ML-r2SCAN gives a pair of Cr_Fe and Fe_Cr antisite defects in Ca2FeCrAsO3 (P4/nmm) (charge: 0) an energy to exchange two nearby atoms of 2.04 eV.
ML-r2SCAN gives a pair of B_Mo and Mo_B antisite defects in MoB2 (P6/mmm) (charge: 0) an energy to exchange two nearby atoms of 6.02 eV.
ML-r2SCAN predicts that a pair of Se_Si and Si_Se antisite defects in Se3Si5 (P2_1/c) (charge: 0) has an energy to exchange two nearby atoms of 2.79 eV.
ML-r2SCAN predicts that a pair of In_N and N_In antisite defects in Ti5In4N (Immm) (charge: 0) has an energy to exchange two nearby atoms of 3.11 eV.
ML-r2SCAN gives In and Mn on each other's sites in MnInAg2 (Cm) (charge: 0) an energy to exchange two nearby atoms of 0.07 eV.
ML-r2SCAN gives Sc and Ga on each other's sites in Sc9In4Ga2Ir2Rh6 (P-3m1) (charge: 0) an energy to exchange two nearby atoms of 0.42 eV.
ML-r²SCAN+rVV10 predicts that a pair of Ba_Ag and Ag_Ba antisite defects in BaAgB3S6 (Cc) (charge: 0) has an energy to exchange two nearby atoms of 1.70 eV.
ML-r²SCAN+U gives a pair of Ni_Ir and Ir_Ni antisite defects in Y2FeNiIrO9 (I4_1md) (charge: 0) an energy to exchange two nearby atoms of 0.47 eV.